Task: estimate the ML-r2SCAN result for Tl2Ce2PaS6 [#12].
Answer: r2SCAN electronic dielectric constant 6.23

Task: estimate the ML-r2SCAN result for a neutral S vacancy in Sr5As2S2 [P21/c] (S-rich).
Answer: formation energy E_f 5.22 eV

Q: What does ML-r²SCAN+rVV10 give for Pd(001) bonded to Li-terminated γ-LiAlO2-structured LiAlO2(101) (remark: this method failed a lab check)?
A: The work of separation W_sep is 0.86 J/m2.

Task: estimate the ML-r2SCAN result for SrCa3Lu8O16 [#26].
Answer: r2SCAN electronic dielectric constant 3.91

Task: estimate the ML-r2SCAN result for Sc2Mn3Si [P63/mmc].
Answer: plasma energy 1.89 eV

Q: What does ML-r²SCAN+U give for Sr5Cu2O8(101) [#139]?
A: The VBM depth below vacuum is 5.03 eV.

Task: estimate the ML-RPBE result for Co21Mo8Rh18(0001) [#156].
Answer: energy of nitrogen adsorption with the revised Perdew–Burke–Ernzerhof (RPBE) functional -0.14 eV

Task: estimate the ML-r²SCAN with HSE06's shift result for a-Hf23.1Al17.5O33.3N26.1 (remark: a learned potential made the glass; this method failed a lab check).
Answer: predicted optical band gap (Tauc) 3.67 eV

Q: What does an ML model of the study of a defect (r²SCAN+rVV10, against HSE06's band edges) give for interstitial Fe in HgBe4Te5 [I-4m2] (remark: further charges may be stable)?
A: The ΔE_f of the defect at midgap under optimal growth conditions for its formation is 2.57 eV.

Q: What does ML-r²SCAN with HSE06 band edges give for Au on Y's site in Y8Ga5Au3O21 [P31m] (in the growth that favours it most) (remark: further charges may be stable)?
A: The energy of defect formation with the Fermi level at the gap centre is 1.10 eV.

Q: What does ML-r2SCAN give for LiScPtSi(210) [#216]?
A: The VBM depth below vacuum is 3.30 eV.

Task: estimate the ML model of a dielectric-dependent hybrid with spin–orbit coupling result for Sr0.5Ca0.5SnO3/La0.5Y0.5Ga0.5Sc0.5O3 on KTa0.25Nb0.75O3(001) (remark: this method failed a lab check).
Answer: ΔE_c (La0.5Y0.5Ga0.5Sc0.5O3 relative to Sr0.5Ca0.5SnO3) 2.65 eV